Formula; Space group; Theory; Volume [Å³ per atom]
Cs2NpTe3; Cmcm; ML-r2SCAN+rVV10; 45
Cs3NaOs20; Cmcm, No. 63; ML-rev-vdW-DF2; 20
BiSiSe4; P41212; ML-r2SCAN+rVV10; 28
Co4NZn2; I4_1/amd, No. 141; ML-DFT-r2SCAN; 11
SmCa2ScS5; P3; ML-r2SCAN+rVV10; 23
HfTiCd3Sn2O11; P1; ML-DFT-r2SCAN; 12
Mg4Mn3NiO10; Cc, No. 9; ML-r2SCAN+U+rVV10; 10.1
Al2OTe2; P6_1, No. 169; ML-r2SCAN+rVV10; 25
barium diboride; P6_3/m, No. 176; ML-r2SCAN+rVV10; 20
Sn2GeSeS2; P-421m; ML-DFT-r2SCAN; 25
Br7CoSn; P-1, No. 2; ML-r2SCAN+U+rVV10; 32
Hf9SeTa4; P6_3/mmc, No. 194; ML-DFT-r2SCAN; 21
BiIn6Rh6Th3; R3m, No. 160; ML-DFT-PBEsol; 21
Al12La8PtRu3; Cmm2, No. 35; ML-DFT-r2SCAN; 23
Fe2La3Si; Fddd, No. 70; ML-r2SCAN+rVV10; 24
CuHgMgTe3; I-42d, No. 122; ML-DFT-r2SCAN; 31
LiMnO6Pd2; C2/c, No. 15; ML-r2SCAN+U; 11
Ta4Mn4ZnAg3; P63mc; ML-DFT-r2SCAN; 16
Ga2Mn3Sc; C2/m, No. 12; ML-DFT-r2SCAN; 16
Pt2Sn2Y; P4/nmm, No. 129; ML-DFT-r2SCAN; 22
O24Tm5Y11; P1, No. 1; ML-DFT-r2SCAN; 15
Al45V7; C2/m, No. 12; ML-DFT-r2SCAN; 16
Ba4Ca6Ga9Gd3; Pm-3m, No. 221; ML-DFT-r2SCAN; 30
EuF6LiRb2; R-3, No. 148; ML-DFT-r2SCAN; 16
FrTlCo2F12; P2/m; ML-DFT-r2SCAN; 16
Y3Al2Ge6N9; R-3m; ML-DFT-r2SCAN; 14
Al3O8V2; I4/mmm, No. 139; ML-DFT-PBEsol; 9.7
Ca4ZnCu2Bi2Rh6; Amm2; ML-DFT-r2SCAN; 19
MgGeF6; R-3; ML-DFT-r2SCAN; 12
LaYNb6N12; P-4; ML-r2SCANh; 12
Ti6GeH12C12N6Cl22; P-1; ML-r2SCAN+rVV10; 17
AgHO6V2; C2/c, No. 15; ML-r2SCAN+rVV10; 13